Machine-learning estimates, not calculations

{"formula": "beta-SiC", "case": "Al on the Si sublattice paired with one Fe atom in an interstitial position at nearest-neighbour distance", "xc": "ML-estimated HSE06", "remark": "shallow levels aren't counted", "transition level below conduction band (+1/0) [eV]": 1.19}
{"formula": "θ-Al2O3", "case": "Be_Al substitutional defect next to Hf occupying one Al site", "xc": "ML-HSE06", "remark": "shallow levels aren't counted", "ε(-1/-2) measured down from the conduction band edge [eV]": 0.35}
{"formula": "zircon-type HfSiO4", "case": "Ag on the Si sublattice next to a single Y atom replacing Si", "xc": "ML-predicted HSE06", "remark": "shallow levels aren't counted", "energy of the +2/+1 transition below the conduction band bottom [eV]": 6.79}
{"formula": "cubic In2O3", "case": "complex of Y at a site normally held by In and S at a site normally held by O at nearest-neighbour separation", "xc": "estimated HSE06", "remark": "shallow levels aren't counted", "+6/+4 level below the conduction band minimum [eV]": 1.93}
{"formula": "β-Ga2O3", "case": "Ga on the O sublattice and the Ge-on-Ga substitution side by side", "xc": "ML-predicted HSE06", "remark": "shallow levels aren't counted", "E_C − ε(+1/0) [eV]": 1.5}
{"formula": "monoclinic ZrO2", "case": "Cd on Zr's site next to a vacancy of Zr", "xc": "ML-predicted HSE06", "remark": "shallow levels aren't counted", "depth of the 0/-1 level below the CBM [eV]": 3.9}
{"formula": "bixbyite Y2O3", "case": "Be in place of one Y atom next to substitutional Ca on the Y sublattice", "xc": "estimated HSE06", "remark": "shallow levels aren't counted", "charge transition level (0/-1) below the conduction band minimum [eV]": 4.18}
{"formula": "rock-salt MgO", "case": "nearest-neighbour configuration of one Ge atom in place of a host Mg atom and a single P atom replacing O", "xc": "estimated HSE06", "remark": "shallow levels aren't counted", "+2/+1 transition level relative to the CBM (downward) [eV]": 5.04}
{"formula": "HfO2", "sg": "Pca21", "case": "Lu_Hf substitutional defect paired with the Be-on-Hf substitution at nearest-neighbour distance", "xc": "ML-predicted HSE06", "remark": "shallow levels aren't counted", "-1/-3 level below the conduction band minimum [eV]": 4.24}
{"formula": "CuAu-I ordered InGaAs2", "case": "Mn substituting for In next to B on the In sublattice, an ordered alloy", "xc": "ML-HSE06", "remark": "shallow levels aren't counted", "ε(0/-1) measured down from the conduction band edge [eV]": 0.45}
{"formula": "fluorite CeO2", "case": "vacancy on the O sublattice and an extra Fe atom between lattice sites on neighbouring sites", "xc": "ML-estimated HSE06", "remark": "shallow levels aren't counted", "ε(+4/+3) measured down from the conduction band edge [eV]": 1.47}
{"formula": "silicon", "case": "nearest-neighbour configuration of Ag occupying one Si site and interstitial Fe", "xc": "estimated HSE06", "remark": "shallow levels aren't counted", "E_C − ε(+1/0) [eV]": 0.61}
{"formula": "HfZrO4", "sg": "Pc", "case": "indium atom occupying a hafnium site next to indium substituting for zirconium, an ordered alloy", "xc": "ML-predicted HSE06", "remark": "shallow levels aren't counted", "0/-2 transition level relative to the CBM (downward) [eV]": 4.49}
{"formula": "wurtzite gallium mononitride", "case": "vanadium interstitial paired with a C atom occupying a Ga lattice site", "xc": "ML-HSE06", "remark": "shallow levels aren't counted", "donor ionization energy (0/+) [eV]": 0.28}
{"formula": "zinc-blende InP", "case": "Ta substituting for In paired with a Cu interstitial", "xc": "surrogate HSE06", "remark": "shallow levels aren't counted", "energy of the +3/+2 transition below the conduction band bottom [eV]": 0.75}
{"formula": "B3 AlAs", "case": "Ag_Al-F_As pair", "xc": "ML-estimated HSE06", "remark": "shallow levels aren't counted", "transition level below conduction band (0/-1) [eV]": 0.52}
{"formula": "hexagonal GeO2", "case": "nearest-neighbor pair of the O vacancy and a Ti atom occupying a Ge site", "xc": "estimated HSE06", "remark": "shallow levels aren't counted", "depth of the +2/0 level below the CBM [eV]": 2.49}